Output of a DFT surrogate for known or invented materials (not calculations).

| crystal | symmetry | case | functional | remark | result |
|---|---|---|---|---|---|
| tetragonal (H3O)HSO4 | I-42m, no. 121 | - | ML-r²SCAN+rVV10 | - | modulus of rigidity 10 GPa |
| PbHfxSn1−xO3 (x = 0.25)/KTaxNb1−xO3 (x = 0.25) heterojunction on a (001) BaTiO3 substrate | - | - | an ML model of a dielectric-dependent hybrid + SOC | this method failed a lab check | ΔEv (PbHf0.25Sn0.75O3 relative to KTa0.25Nb0.75O3) 0.5 eV |
| Bi (01-12)/RuAs2 (010) | - | - | ML-r²SCAN+rVV10 | this method failed a lab check | separation work 0.9 J m-2 |
| YPdPt | Cmcm | - | ML-r²SCAN | - | incompressibility 137 GPa |
| Ca2Si | Pnma | Pr on Ca's site, in the growth that favours it most | ML-r²SCAN with HSE06 band edges | further charges may be stable | formation energy (EF = Eg/2) 0.1 eV |
| Ir (111) contact to monolayer PtS2 | - | - | ML-r²SCAN+rVV10 | - | unrelaxed work of separation W_sep 1.8 J m-2 |
| SiOSe | P21/c | - | ML-HSE | - | estimated E_gap 4.3 eV |
| In75As10Sb15 glass (at.%) | - | - | ML-r²SCAN+rVV10 | a learned potential made the glass | elastic modulus (E) 40 GPa |
| Si0.75Ge0.125Sn0.125/Si1−xGex (x = 0.21875) heterojunction on a (001) Ge substrate | - | - | ML-HSE06 + SOC | this method failed a lab check | ΔEc (Si0.78125Ge0.21875 relative to Si0.75Ge0.125Sn0.125) -0.2 eV |
| amorphous SiO2–HfO2 dielectric stack incorporating a layer of Nb–Tc–O with cation fractions of 50% Nb and 50% Tc | - | - | ML-r²SCAN | a learned potential made the glass; this method failed a lab check; the HfO2 is largely crystalline | Vth shift -0.24 V |
| Pnma CaTiO3(100) on Fdd2 Sr3P4(100), fit 2 | - | - | ML-r²SCAN+rVV10 | this method failed a lab check | separation work 1.0 J m-2 |
| rhombohedral ErB2C | R-3m, no. 166 | - | ML-r²SCAN, quasi-harmonic to first order | - | αV/3 at 300 K (r2SCAN) 6 ppm/K |
| monoclinic Ta3Ti8Cr4N18 | P2/m, no. 10 | - | ML-r²SCAN | - | incompressibility 268 GPa |
| Ag2GeAl | P4/mmm | - | ML-HSE | - | estimated E_gap 0.0 eV |
| monoclinic Ti2ZnNi3Te2O14 | Cm, no. 8 | - | ML-GW (G₀W₀@HSE06) | - | estimated E_gap 3.8 eV |
| rhombohedral RbGdS2 | R-3m, no. 166 | - | ML-r²SCAN+rVV10 | - | modulus of rigidity 29 GPa |
| columbite-type ZnV2O6 | - | V–Zn antisite pair, charge: 0 | ML-r²SCAN | - | E_f (close antisite pair) 1.7 eV |
| YSiAsO6 | P-31c | temperature: 300 | ML-r²SCAN | - | isotopically pure average lattice thermal conductivity at 300 K (r2SCAN, BTE) 17 W/(m K) |
| In (001)/BaHI (001) stack | - | - | ML-r²SCAN+rVV10 with HSE06 band edges | this method failed a lab check | n-type Schottky barrier 1.4 eV |
| rhombohedral Tl2Hf(BO3)2 | R-3m, no. 166 | V_O defect | ML-r²SCAN+rVV10 with HSE06 band edges | further charges may be stable | trap level Et − Ev (0/+) 2.5 eV |
| β-(AlxGa1−x)2O3 (x = 0.25)/β-ScGaO3 heterojunction on a (010) β-In0.25Ga1.75O3 substrate | - | - | an ML model of a dielectric-dependent hybrid + SOC | this method failed a lab check | ΔEv (β-Al0.5Ga1.5O3 relative to β-ScGaO3) 0.0 eV |
| orthorhombic BaRaFe4O8 | Imm2, no. 44 | - | ML-r²SCAN+U | - | estimated E_gap 3.3 eV |
| WC (10-11)/TiNb3O6 (10-11) | - | - | ML-r²SCAN+rVV10 | this method failed a lab check | separation work 2.4 J m-2 |
| cubic Ag3NbTe4 | P-43m, no. 215 | Nb_i defect | ML-DD-RSH-CAM | further charges may be stable | trap level Et − Ev (-/0) 1.5 eV |